Estimates for ideal, clean interfaces

When a Pt₃Sn(111)/Sr-terminated SrZrO₃(010) (orthorhombic perovskite structure) stack is calculated with ML-predicted r2SCAN+rVV10 (remark: this method failed a lab check: a work of adhesion's change between two substrates), the separation work is 1.15 J/m2.
We ran ML-predicted r2SCAN+rVV10 on Mo(110) (Im-3m)/AgLaOS(001) (P4/nmm) (remark: this method failed a lab check: work of separation) and found that its ideal work of separation (W_sep) is 1.74 J/m2.
When HfSi(210) (Pnma)/TiS₃(001) (P2₁/m) is calculated with ML-predicted r2SCAN+rVV10 (remark: this method failed a lab check: work of separation), the ideal work of separation (W_sep) is 1.22 J/m2.
We ran ML-predicted r2SCAN+rVV10 on P63/mmc Er(0001) on Pm-3m LuMg(110) and found that its ideal work of separation (W_sep) is 2.19 J/m2.
We ran ML-predicted r2SCAN+rVV10 on P63/mmc Zr2InN(10-10) on R-3m MgAl2Se4(0001) (remark: this method failed a lab check: work of separation) and found that its ideal work of separation (W_sep) is 0.52 J/m2.
We ran ML-predicted r2SCAN+rVV10 on a Cr(110)/YAlO₃(100) (orthorhombic perovskite structure) stack (remark: this method failed a lab check: a work of adhesion's change between two substrates) and found that its separation work is 2.11 J/m2.
We ran ML-predicted r2SCAN+rVV10 on Ag₂F(01-11) (P-3m1)/NbAu₂(10-10) (P6/mmm) and found that its ideal work of separation (W_sep) is 3.04 J/m2.
When Hf₃AlN(001) (Cmcm)/Cs(100) (Im-3m) is calculated with ML-predicted r2SCAN+rVV10, the ideal work of separation (W_sep) is 0.66 J/m2.
When FeCo(110) (Pm-3m)/Nb₂Se₉(001) (P-1) is calculated with ML-predicted r2SCAN+rVV10 (remark: this method failed a lab check: work of separation), the ideal work of separation (W_sep) is 1.98 J/m2.
We ran ML-predicted r2SCAN+rVV10 on VNi₃(001) (I4/mmm)/Al(100) (Fm-3m) and found that its ideal work of separation (W_sep) is 4.46 J/m2.
When SrSb₂O₆(11-20) (P-31m)/SrZn₂P₂(0001) (P-3m1) is calculated with ML-predicted r2SCAN+rVV10, the ideal work of separation (W_sep) is 0.87 J/m2.
We ran ML-predicted r2SCAN+rVV10 on a Co(0001)/C-terminated WC(0001) (tungsten carbide structure) stack (remark: this method has passed no lab check, and failed one on pairs that react) and found that its separation work is 6.31 J/m2.
We ran ML-predicted r2SCAN+rVV10 on Immm K2PtS2(001) on Ibam Ba2ZnSb2(010) and found that its ideal work of separation (W_sep) is 0.34 J/m2.
When a CoAl(110)/Zr-terminated ZrB₂(0001) (aluminium diboride structure) stack is calculated with ML-predicted r2SCAN+rVV10 (remark: this method has passed no lab check, and failed one on pairs that react), the separation work is 4.47 J/m2.
When P-6m2 ZrTe(11-20) on P63/mcm Zr5Al3C(10-11) is calculated with ML-predicted r2SCAN+rVV10, the ideal work of separation (W_sep) is 2.28 J/m2.
When TiPtGe(110) (F-43m)/InP(110) (F-43m) is calculated with ML-predicted r2SCAN+rVV10, the ideal work of separation (W_sep) is 2.49 J/m2.
When NiSi(001) (Pnma)/FeNi₃(110) (Pm-3m) is calculated with ML-predicted r2SCAN+rVV10, the ideal work of separation (W_sep) is 3.95 J/m2.
We ran ML-predicted r2SCAN+rVV10 on W(111) (Im-3m)/Na₂O(110) (Fm-3m) (remark: this method failed a lab check: work of separation) and found that its ideal work of separation (W_sep) is 2.51 J/m2.
We ran ML-predicted r2SCAN+rVV10 on a Be(0001)/Ga₂O₃(100) (β-gallia structure) stack (remark: this method failed a lab check: a work of adhesion's change between two substrates) and found that its separation work is 0.62 J/m2.
We ran ML-predicted r2SCAN+rVV10 on Ta₂GaC(0001) (P6₃/mmc)/InSe(0001) (P6₃/mmc) (remark: this method failed a lab check: work of separation) and found that its ideal work of separation (W_sep) is 1.87 J/m2.
We ran ML-predicted r2SCAN+rVV10 on MgPd(110) (Pm-3m)/NiSi₂(110) (Fm-3m) and found that its ideal work of separation (W_sep) is 2.53 J/m2.
We ran ML-predicted r2SCAN+rVV10 on RuB₂(110) (Pmmn)/Si₃Ge(110) (P-4m2) [diamond structure (100)] (remark: this method failed a lab check: work of separation) and found that its ideal work of separation (W_sep) is 2.57 J/m2.
We ran ML-predicted r2SCAN+rVV10 on I4/mcm Zr2Si(001) on Im-3m W(110) and found that its ideal work of separation (W_sep) is 4.78 J/m2.
When Pm-3m Ni3Si(110) on Fm-3m Co2FeAl(110) is calculated with ML-predicted r2SCAN+rVV10, the ideal work of separation (W_sep) is 4.3 J/m2.
When an In(101)/N-terminated Ti₃AlN(001) (antiperovskite structure) stack is calculated with ML-predicted r2SCAN+rVV10 (remark: this method has passed no lab check, and failed one on pairs that react), the separation work is 1.81 J/m2.
When NbGa₃(101) (I4/mmm)/C(110) (Fd-3m) is calculated with ML-predicted r2SCAN+rVV10 (remark: this method failed a lab check: work of separation), the ideal work of separation (W_sep) is 4.05 J/m2.
When Na₂Se(111) (Fm-3m)/CdS(100) (F-43m) is calculated with ML-predicted r2SCAN+rVV10, the ideal work of separation (W_sep) is 0.75 J/m2.
We ran ML-predicted r2SCAN+rVV10 on Fddd RuGa2(010) on Fm-3m GeTe(110) and found that its ideal work of separation (W_sep) is 1.7 J/m2.
When a K(110)/HfO₂(210) (polar orthorhombic hafnia structure) stack is calculated with ML-predicted r2SCAN+rVV10 (remark: this method failed a lab check: a work of adhesion's change between two substrates), the separation work is 0.85 J/m2.
We ran ML-predicted r2SCAN+rVV10 on CoSi(110) (P2₁3)/Ba₅Sb₄(201) (Cmce) (remark: this method failed a lab check: work of separation) and found that its ideal work of separation (W_sep) is 1.55 J/m2.
When Co₂Si(001) (Pnma)/HfO₂(110) (Pca2₁) is calculated with ML-predicted r2SCAN+rVV10 (remark: this method failed a lab check: work of separation), the ideal work of separation (W_sep) is 2.38 J/m2.
When TaSe₃(10-1) (P2₁/m)/SrZn₂As₂(0001) (P-3m1) is calculated with ML-predicted r2SCAN+rVV10 (remark: this method failed a lab check: work of separation), the ideal work of separation (W_sep) is 0.33 J/m2.